Estimates, from a fitted model

For each compound: ML-estimated Young's modulus [GPa]; ML-estimated thermal conductivity [W/m·K]; ML-estimated indentation hardness [HV]; ML-estimated bulk modulus [gigapascals]; ML-estimated atomic volume Ω [Å³]
Al0.8Bi1.2O3 is 116 1.98 590 84 13.67
V0.3Ti0.7C0.88 is 460 26.1 3000 246 10.22
Zr3V2C3N2 is 391 16.1 2200 237 11.31
In0.06Yb0.94 is 28.0 1.11 40 20.2 38.6
Ba0.92Ni4Sb7.4Sn4.6 (Im-3) is 111 14.0 503 82 23.5
Ce2Si is 64 3.35 280 44.0 27.8
Ti0.69Mo0.31C is 493 25.6 3200 270 10.25
FeO4 is 21.0 4.40 170 11.4 14.72
Ti0.47Zr0.53B2 (P6/mmm, hexagonal) is 546 107 2400 240 9.41
BaSm2Al2O7 is 239 3.16 1200 157 12.22
Ag0.2Pt0.8 is 188 49.5 170 237 15.24
Re0.81W0.19C is 558 32.0 2300 422 10.23
Ag2.25Au0.75Pd1.1C1.8 is 89 14.6 290 112 14.94
Ru3C is 326 20.4 900 309 11.66
Ti0.9Ta0.1N0.98 is 459 41.9 2100 304 9.73
ScB1.98Sn0.02 is 432 70 1900 192 10.14
Sb0.5P0.5N0.98 is 152 14.7 1000 95 13.99
PtC2 is 244 51 1700 183 11.32
NbScV is 79 15.6 290 104 18.68
Zr0.3Ti0.7C0.94 is 428 33.8 2700 231 11.38
Li4SiSb2 is 55 2.25 300 31.6 20.1
TiPt2 is 240 22.8 430 218 15.21
Gd0.7Ce0.3Ni3 is 141 9.6 506 130 14.63
Hf3SiC2 is 320 28.8 647 197 14.26
Sc2AlB2 is 237 34.4 900 125 13.49
CuSb is 77 36.8 250 71 19.56
LaRh0.06Ru3.94Sb12 is 136 2.23 500 98 23.5
HfMn2N3 is 275 7.9 1300 182 10.60
P2Rh2Se is 191 10.9 900 162 15.37
Ca6HMo2N6 is 130 3.87 653 93 15.22
AlSe (C2/m, monoclinic) is 42.3 12.2 110 31.0 24.3
Fe1.88Ge2.12N0.86 is 200 4.62 800 148 12.71